tetragonal zinc silicon arsenide (I$\bar{4}$2d), B incorporated on the Si sublattice, in the growth that favours it most
functional: ML-r²SCAN with HSE06 band edges
remark: further charges may be stable
formation energy with Fermi level at valence band top (charge 0): 1.40 eV

orthorhombic IrPTe (Pbca), Sb incorporated on the P sublattice, in the growth that favours it most
functional: ML-r²SCAN with HSE06 band edges
remark: further charges may be stable
formation energy with Fermi level at valence band top (charge 0): 0.35 eV

BaCrO3(SeO3) (P21/c), interstitial O, in the growth that favours it most
functional: ML-r²SCAN with HSE06 band edges
remark: further charges may be stable
formation energy with Fermi level at valence band top (charge 0): 2.42 eV

triclinic Sr$_{10}$Tl$_5$At$_5$N$_{12}$O$_{18}$ (P$\bar{1}$), At monovacancy, in the growth that favours it most
functional: ML-r²SCAN with HSE06 band edges
remark: further charges may be stable
formation energy with Fermi level at valence band top (charge 0): 1.48 eV

orthorhombic BeSnAsP (I2$_1$2$_1$2$_1$), As-on-P antisite, in the growth that favours it most
functional: ML-r²SCAN with HSE06 band edges
remark: further charges may be stable
formation energy with Fermi level at valence band top (charge 0): -0.03 eV

tetragonal SrTiN$_2$ (P4/nmm), Se incorporated on the N sublattice, in the growth that favours it most
functional: ML-r²SCAN with HSE06 band edges
remark: further charges may be stable
formation energy with Fermi level at valence band top (charge 0): 2.49 eV

monoclinic KSb$_2$ (C2/m), C incorporated on the Sb sublattice, in the growth that favours it most
functional: ML-r²SCAN+rVV10 with HSE06 band edges
remark: further charges may be stable
formation energy with Fermi level at valence band top (charge 0): 3.61 eV

orthorhombic BaIn$_2$O$_4$ (Pnma), native O interstitial, in the growth that favours it most
functional: ML-r²SCAN with HSE06 band edges
remark: further charges may be stable
formation energy with Fermi level at valence band top (charge 0): 2.45 eV

CaIn2O4 (P21/c), La on Ca's site, in the growth that favours it most
functional: ML-r²SCAN with HSE06 band edges
remark: further charges may be stable
formation energy with Fermi level at valence band top (charge 0): 0.28 eV

Ga3AlP4 (P-43m), Rh on Ga's site, in the growth that favours it most
functional: ML-r²SCAN with HSE06 band edges
remark: further charges may be stable
formation energy with Fermi level at valence band top (charge 0): 2.42 eV

NaVO2H2 (P21), interstitial H, in the growth that favours it most
functional: ML-r²SCAN with HSE06 band edges
remark: further charges may be stable
formation energy with Fermi level at valence band top (charge 0): 1.76 eV

Ba2CaAl2P4 (C2/m), S on P's site, in the growth that favours it most
functional: ML-r²SCAN+rVV10 with HSE06 band edges
remark: further charges may be stable
formation energy with Fermi level at valence band top (charge 0): 0.66 eV

AgCuCdGeSe4 (I-4), Co on Cd's site, in the growth that favours it most
functional: ML-r²SCAN+rVV10 with HSE06 band edges
remark: further charges may be stable
formation energy with Fermi level at valence band top (charge 0): 0.37 eV

rhombohedral YSbSe$_3$ (R3m), Sn incorporated on the Sb sublattice, in the growth that favours it most
functional: ML-r²SCAN+rVV10 with HSE06 band edges
remark: further charges may be stable
formation energy with Fermi level at valence band top (charge 0): 0.28 eV

orthorhombic phosphorus(V) oxide (Pnma), Br incorporated on the O sublattice, in the growth that favours it most
functional: ML-r²SCAN+rVV10 with HSE06 band edges
remark: further charges may be stable
formation energy with Fermi level at valence band top (charge 0): 3.18 eV

monoclinic lithium orthotantalate (C2/c), interstitial H atom, in the growth that favours it most
functional: ML-r²SCAN with HSE06 band edges
remark: further charges may be stable
formation energy with Fermi level at valence band top (charge 0): 2.68 eV

orthorhombic CrSe$_3$ (Pna2$_1$), interstitial H atom, in the growth that favours it most
functional: ML-r²SCAN with HSE06 band edges
remark: further charges may be stable
formation energy with Fermi level at valence band top (charge 0): 1.44 eV

hexagonal ordered Sr$_{0.5}$Ca$_{0.5}$P (P$\bar{6}$2m), O incorporated on the P sublattice, in the growth that favours it most
functional: ML-r²SCAN+rVV10 with HSE06 band edges
remark: further charges may be stable
formation energy with Fermi level at valence band top (charge 0): 2.08 eV

trigonal potassium trifluoroargentate(II) (P$\bar{3}$), F monovacancy, in the growth that favours it most
functional: ML-r²SCAN+rVV10 with HSE06 band edges
remark: further charges may be stable
formation energy with Fermi level at valence band top (charge 0): 0.91 eV

triclinic ordered Al$_{1.5}$Ga$_{1.5}$HgAs$_{1.5}$P$_{3.5}$ (P$\bar{1}$), C incorporated on the P sublattice, in the growth that favours it most
functional: ML-r²SCAN+rVV10 with HSE06 band edges
remark: further charges may be stable
formation energy with Fermi level at valence band top (charge 0): 2.53 eV

monoclinic ordered ZnSnAs$_{1.5}$P$_{0.5}$ (C2), Sb incorporated on the Sn sublattice, in the growth that favours it most
functional: ML-r²SCAN+rVV10 with HSE06 band edges
remark: further charges may be stable
formation energy with Fermi level at valence band top (charge 0): 1.24 eV

tetragonal LiBa$_2$C$_3$H (P4/mbm), C monovacancy, in the growth that favours it most
functional: ML-r²SCAN with HSE06 band edges
remark: further charges may be stable
formation energy with Fermi level at valence band top (charge 0): 1.39 eV

SrGaInS4 (P-1), Zn on Ga's site, in the growth that favours it most
functional: ML-r²SCAN with HSE06 band edges
remark: further charges may be stable
formation energy with Fermi level at valence band top (charge 0): 1.28 eV

Y4Al2O9 (P21/c), Zr on Y's site, in the growth that favours it most
functional: ML-r²SCAN with HSE06 band edges
remark: further charges may be stable
formation energy with Fermi level at valence band top (charge 0): 1.34 eV

orthorhombic iridium sesquisulfide (Pbcn), As incorporated on the S sublattice, in the growth that favours it most
functional: ML-r²SCAN with HSE06 band edges
remark: further charges may be stable
formation energy with Fermi level at valence band top (charge 0): 1.92 eV

tetragonal ordered Hf$_{0.5}$Zr$_{0.5}$O$_2$ (P$\bar{4}$m2), Fe incorporated on the Hf sublattice, in the growth that favours it most
functional: ML-r²SCAN with HSE06 band edges
remark: further charges may be stable
formation energy with Fermi level at valence band top (charge 0): 2.11 eV

tetragonal barium trisulfide (P$\bar{4}$2$_1$m), Br incorporated on the S sublattice, in the growth that favours it most
functional: ML-r²SCAN+rVV10 with HSE06 band edges
remark: further charges may be stable
formation energy with Fermi level at valence band top (charge 0): 1.19 eV

orthorhombic K$_2$TlInO$_4$ (Fddd), Tl-on-O antisite, in the growth that favours it most
functional: ML-r²SCAN with HSE06 band edges
remark: further charges may be stable
formation energy with Fermi level at valence band top (charge 0): 3.40 eV

BaO (Fm-3m), K on Ba's site, in the growth that favours it most
functional: ML-r²SCAN with HSE06 band edges
remark: further charges may be stable
formation energy with Fermi level at valence band top (charge 0): 0.72 eV

monoclinic antimony trisulfate (P2$_1$/c), N incorporated on the O sublattice, in the growth that favours it most
functional: ML-r²SCAN with HSE06 band edges
remark: further charges may be stable
formation energy with Fermi level at valence band top (charge 0): 3.62 eV

antifluorite dimagnesium carbide, Zn incorporated on the Mg sublattice, in the growth that favours it most
functional: ML-r²SCAN with HSE06 band edges
remark: further charges may be stable
formation energy with Fermi level at valence band top (charge 0): 0.65 eV

trigonal AlSiSe$_3$ (P$\bar{3}$1m), S incorporated on the Se sublattice, in the growth that favours it most
functional: ML-r²SCAN+rVV10 with HSE06 band edges
remark: further charges may be stable
formation energy with Fermi level at valence band top (charge 0): 0.09 eV